Rough figures, taken from calculations and perturbed at random

Ge-I, Bi_{Ge}–S_{Ge} by approximate HSE06 (remark: a level of Bi_Ge–S_Ge(0) may be missing) → Eb (neutral defects, energy cost of separating the pair) 1.21 eV
monoclinic ZrO2 in P21/c, Al on Zr's site next to Mg on Zr's site by approximate HSE06 (remark: the host may rearrange around Al_Zr–Mg_Zr(+2); the host may rearrange around Al_Zr(+1); the host may rearrange around Mg_Zr(+1)) → Eb ((Al_{Zr}-Mg_{Zr})²⁺ from Al_{Zr}⁺ + Mg_{Zr}⁺, energy cost of separating the pair) 1.04 eV
c-In2O3, V_{In}–H_{i} by approximate HSE06 → Eb ((V_{In}-H_{i})²⁻ from V_{In}³⁻ + H_{i}⁺, energy cost of separating the pair) 2.22 eV
zinc-blende SiGe, V_{Ge}–O_{i}, an ordered alloy by approximate HSE06 (remark: the host may rearrange around v_Ge–O_i(-1); v_Ge–O_i can rearrange into a lower defect; v_Ge(-1) can rearrange into a lower defect) → Eb ((V_{Ge}-O_{i})⁻ from V_{Ge}⁻ + O_{i}⁰, energy cost of separating the pair) 2.57 eV